Rough figures, taken from calculations and perturbed at random

Q: What does approximate HSE06 give for the Bi_Si-S_Si complex in diamond cubic Si (space group Fd-3m)?
A: The binding energy evaluated at mid-gap is 1.08 eV.

Q: What does approximate HSE06 give for Sc on Al's site next to a vacancy of N in wurtzite AlN (space group P63mc)?
A: The stabilization energy of the pair in Sc_Al(0) + v_N(+2) → Sc_Al–v_N(+2) is 0.5 eV.

Task: estimate the approximate HSE06 result for migration of interstitial As in GeO2 (space group P3121) (α-quartz, charge +3).
Answer: migration barrier (along [0 1 0]) 0.62 eV

Task: estimate the approximate HSE06 result for one C atom in place of a host P atom paired with substitutional C on the P site at nearest-neighbour distance in zinc-blende InP.
Answer: binding energy of the complex formed via C_P(-1) + C_P(-1) + 4 h⁺ → C_P–C_P(+2) 2.68 eV

Task: estimate the approximate HSE06 result for the -3 state of Sc_In–V_In pair in In2O3 (bixbyite).
Answer: energy barrier for diffusion (excluding formation) (in all three dimensions) 2.52 eV

Q: What does approximate HSE06 give for the nearest-neighbour pair of the O vacancy and the V_O defect in orthorhombic Si2N2O?
A: The binding energy (positive if they attract) (v_O(-1) + v_O(-1) → v_O–v_O(-2)) is 0.54 eV.

Q: What does approximate HSE06 give for a single Hf atom replacing Si with the Zr-on-Si substitution as its nearest neighbour in α-quartz SiO2 (space group P3221)?
A: The (0/-1) level measured from the valence band maximum is 6.91 eV.

Q: What does approximate HSE06 give for K on interstitial sites in the +1 charge state in TiO2 (anatase)?
A: The migration barrier (in all three dimensions) is 1.21 eV.

Task: estimate the approximate r2SCAN result for O_C with a neighbouring V_C in the +2 charge state in 4H-SiC.
Answer: migration enthalpy (within the (0 0 1) plane) 3.87 eV

Task: estimate the approximate HSE06 result for the Al_Hf-Mg_Hf complex in polar orthorhombic HfO2 (remark: the host may rearrange around Al_Hf–Mg_Hf(0); the host may rearrange around Al_Hf(+1); the host may rearrange around Mg_Hf(+1)).
Answer: pair binding energy for a Fermi level at the host's own trapped hole's level 0.34 eV

Task: estimate the approximate r2SCAN result for Ge_i in charge state +2 in InGaAs2 (space group P-4m2) (ordered zinc-blende).
Answer: migration barrier (within the (0 0 1) plane) 1.14 eV

Task: estimate the approximate HSE06 result for Al occupying one Ga site with a single F atom replacing O as its nearest neighbour in crystalline InGaZnO4, with Ga and Zn ordered in rows.
Answer: binding energy (positive if they attract) (Al_Ga(0) + F_O(+1) → Al_Ga–F_O(+1)) 0.36 eV